Estimates, from a fitted model

Columns: ML-estimated Young's modulus [GPa]; ML-estimated thermal conductivity [W/(m K)]
Li2Tm: 20.8 25
Ti0.3W0.7C: 521 33
PrAgGe (P-62m, No. 189): 119 1.8
ReB1.9Cu0.1: 501 37
MoWNi (Im-3m): 316 25
SrFeNO4: 77 2.6
Ti2AlC0.36N0.64: 291 28
HoBr6: 12.7 0.71
Ti0.98In0.02: 120 18
Si2Ru: 274 17
O0.02Mn0.98Fe2Si: 323 16
Fe2.9Sn1.1: 131 11
MnSi2: 291 10
Ir3Pb: 199 12
VCo2: 239 17
ScV2: 68 15
Cs3La3MoSe8: 37.7 0.67
HW2: 316 41
Ti0.88W0.12C: 485 30
Zn2MoSi4: 226 19
CdMoF6 (R-3, No. 148): 34.3 2.4
Ti0.89Sn0.11: 132 5.9
V3Ir0.1N0.9: 280 17
Er0.6003Dy0.0667Yb0.667Lu0.667Si2O7: 192 4.2